Source of all values: a machine-learned model estimating the named method's output, not calculations or measurements. Some random noise has been added.

At the ML-predicted r2SCAN meta-GGA level, the relaxed film-substrate work of separation for the RuAl(110)/baddeleyite-structured ZrO₂(111) junction incorporating 1.0e15 manganese atoms per square centimetre (remark: not checked against measurements) is 2.2 J m⁻².
The short answer is that the ML-predicted r2SCAN meta-GGA segregation energy per dopant atom for the ruthenium interstitial at the plane of contact between PtGe₂ and Si(100) (remark: an idealized interface) is -1.9 eV.
We report the ML-predicted HSE06 hybrid DFT E_bind (energy released on pairing) for neutral defects for a pair made of a carbon-on-phosphorus substitution and a molybdenum-on-indium substitution in zinc-blende indium phosphide (F-43m) as 0.8 eV.
Turning to a defect pair of a Mn interstitial and a S interstitial (Mn_i–S_i) in cubic boron arsenide (F-43m, cubic), the ML-predicted HSE06 hybrid DFT pairing energy for neutral defects (positive = bound) amounts to about 1.46 eV.
The entry for Ni on Ge's site next to interstitial Au in zinc-blende SiGe (F-43m, an ordered alloy) records the ML-predicted HSE06 hybrid DFT complex binding energy (neutral pair from neutral constituents, energy cost of separating the pair) as about 2.1 eV.
Note on the Ta_i defect at the NiSi/Ge(100) interface (remark: an idealized interface): best-site segregation energy with ML-predicted r2SCAN meta-GGA is -2.79 eV.
The entry for the Pt/Ge(111) interface with a single scandium interstitial (remark: an idealized interface) records the ML-predicted r2SCAN meta-GGA bulk-to-interface transfer energy (dopant energy at the best interface site minus that in the semiconductor) as about -3.52 eV.
Q: What is the ML-predicted r2SCAN meta-GGA relaxed work of separation (impurity left on the energetically preferred surface) for the Pt(001)/ZrSiO₄(100) stack with carbon at a coverage of 0.87 ML between the layers (remark: not checked against measurements)? A: 0.43 J m⁻².
